## AuOTeS (I212121)
ML-r2SCAN results
ε(0): 17

## AcPtPb (P63/mmc), (10-10) surface
ML-r2SCAN results
work function φ: 3.6 eV

## Si1−xGex (x = 0.9375)/Ge heterostructure grown on Ge(001)
ML-HSE06 with spin–orbit coupling results
remark: this method failed a lab check
valence band offset E_v(Si0.0625Ge0.9375) − E_v(Ge): 0.0 eV

## Mn9Co6SeO33 (No. 6)
ML-r2SCAN+U results
elastic shear modulus: 75 GPa

## intermetallic Cu2NiAl (No. 225), (111) face
ML-r2SCAN results
work function φ: 4.5 eV

## amorphous SiMgOx (Si:Mg = 83:17)
ML-r2SCAN+rVV10 results
remark: a learned potential made the glass
Young's modulus: 72 GPa

## Ca (Fd-3m), dilute Sn solute
ML-r2SCAN results
E_sol relative to the pure solute element: -1.4 eV

## hafnium germanide (Hf2Ge) (No. 140), (312) face
ML-LDA results
work function φ: 4.1 eV

## amorphous TaHfNbOx (Ta:Hf:Nb = 74:20:6)
ML-r2SCAN+rVV10 results
remark: a learned potential made the glass
density (d): 7.6 g/cm3

## Zr2Cu on an AlN(0001) substrate
ML-r2SCAN with HSE06 band edges results
remark: this method failed a lab check
n-SBH: 2.9 eV

## Zr3SnO8 (P1)
ML-r2SCANh results
electronic contribution to the dielectric constant: 4.5

## Al3In3Ga2Sb4P4 (No. 9), evaluated at temperature T = 300 K
ML-r2SCAN results
κ_L (isotopically pure): 12 W m⁻¹ K⁻¹

## cesium cadmium iron sulfide (CsCd4Fe5S12) (No. 1), (-112) face
ML-r2SCAN results
ionization potential: 5.5 eV

## niobium copper boride (Nb5CuB3) (No. 63), (010) face
ML-r2SCAN results
work function φ: 4.2 eV

## PtGe2(101)/Cu3Au(111) interface
ML-r2SCAN+rVV10 results
remark: this method failed a lab check
interfacial work of separation: 2.4 J/m^2

## LaGa(BO3)2 (No. 2)
ML-r2SCAN results
remark: without LO-TO splitting
highest-frequency Γ mode without LO–TO splitting: 1317 cm^-1

## amorphous In43Zr25Al21Si11 oxide
ML-r2SCAN+rVV10 results
remark: a learned potential made the glass
density (d): 5.3 g/cm3

## NiSb(10-11)/cubic CdSe(111)A stack, coincidence cell 3
ML-r2SCAN+rVV10 with HSE06 band edges results
remark: this method failed a lab check
n-SBH: 0.2 eV

## SrCaIn4O8 (R3m), Ca migration by the vacancy mechanism, charge: 2, path: the easiest
ML-r2SCAN on a learned potential's paths results
activation energy for migration: 1.4 eV

## Y6Tm14Ir9O15 (Cm), (100) surface
ML-r2SCAN results
work function φ: 3.0 eV

## amorphous Si41Y34La25 oxide
ML-r2SCAN results
remark: a learned potential made the glass
predicted energy gap including band tails: 4.5 eV

## Ca2MgAs4Ir6Rh3 (No. 139)
ML-r2SCAN results
ρ(300 K): 38 uOhm cm

## interface between Ta(110) and Nb2C(01−12) (anti-CdI2 structure)
ML-r2SCAN+rVV10 results
remark: this method failed a lab check
interfacial work of separation: 4.2 J/m^2

## amorphous Si52Al31Y17 oxide
an ML model of a learned potential results
mass per unit volume: 2.9 g/cm3